Estimates from a network trained on simulations for materials that may not exist (not simulated directly).

[ML-r2SCAN meta-GGA] Mn2H5WAu2 (Cmmm): elastic constant (C33) = 189 GPa
[ML-r2SCAN meta-GGA] Sc₃Ni₂Al₄ (Cmcm, #63): elastic constant (C33) = 172 GPa
[ML-r2SCAN meta-GGA] Ba₃Sn₈ (P4/n, #85): elastic constant (C33) = 62 GPa
[ML-r2SCAN meta-GGA] LaCoAg (C2/m): elastic constant (C33) = 89 GPa
[ML-r2SCAN meta-GGA] Te₅MnO₆ (C2/m, #12): elastic constant (C33) = 69 GPa
[ML-r2SCAN meta-GGA] NiCo₂Ga₅ (I4/mmm, #139): elastic constant (C33) = 200 GPa
[ML-r2SCAN meta-GGA] ScPt₄ZnGa₂ (P4/mmm, #123): elastic constant (C33) = 223 GPa
[ML-r2SCAN meta-GGA] Rb₂O₂H₂SCl₄ (Cmc2₁, #36): elastic constant (C33) = 26 GPa
[ML-r2SCAN+rVV10] BaSnAu₂Sb₂ (P-1, #2): elastic constant (C33) = 82 GPa
[ML-r2SCAN meta-GGA] VPt4 (P-62c): elastic constant (C33) = 384 GPa
[ML-r2SCAN meta-GGA] Pd₅CuV₄ (P4/mmm, #123): elastic constant (C33) = 260 GPa
[ML-r2SCAN meta-GGA] K3MnCrCl8 (R3m): elastic constant (C33) = 38 GPa
[ML-r2SCAN meta-GGA] BaGa₂F₈ (C2, #5): elastic constant (C33) = 108 GPa
[ML-r2SCAN+rVV10] PuAu2Bi (P4/mmm): elastic constant (C33) = 111 GPa
[ML-r2SCAN meta-GGA] La₂CuAl₇ (P-4m2, #115): elastic constant (C33) = 135 GPa
[ML-r2SCAN meta-GGA] La₁₆Sc₆Zn₃Ni₇Ir₂ (P-4m2, #115): elastic constant (C33) = 74 GPa
[ML-r2SCAN meta-GGA] Y₃Ru₂Zn₉ (Immm, #71): elastic constant (C33) = 148 GPa
[ML-r2SCAN meta-GGA] Cs₂Zr₄O₉ (P-1, #2): elastic constant (C33) = 109 GPa
[ML-r2SCAN meta-GGA] Ca2NiN2 (C2/m): elastic constant (C33) = 157 GPa
[ML-r2SCAN+U] CrSiMoO₆ (P4₂nm, #102): elastic constant (C33) = 513 GPa
[ML-r2SCAN meta-GGA] Mg₅Li₃ (P6₃/mcm, #193): elastic constant (C33) = 71 GPa
[ML-r2SCAN meta-GGA] KAg(CH3) (C2/c): elastic constant (C33) = 49 GPa
[ML-r2SCAN meta-GGA] CaKAlF₆ (P312, #149): elastic constant (C33) = 55 GPa
[ML-r2SCAN meta-GGA] NaBrO₃ (sodium bromate) (R3m, #160): elastic constant (C33) = 35 GPa